Values estimated by a neural network for known or invented materials (not first-principles results)

When the SrHf0.5Ge0.5O3/Ba0.5Pb0.5Hf0.25Ti0.75O3 heterojunction on Y0.5Bi0.5ScO3(001) is calculated with an ML model of a dielectric-dependent hybrid + SOC (remark: this method failed a lab check), the hole barrier from the first layer into the second is -1.12 eV. When monoclinic Si15BC16 (Cm) is calculated with ML-r²SCAN, the static permittivity is 10.4.